Machine-learning estimates, not calculations

* lithium(100) [Im$\bar{3}$m] grown on yttrium monosilicide (111) [Cmcm]: ML-estimated r2SCAN+rVV10 work of separation W$_{sep}$ 1.33 J/m^2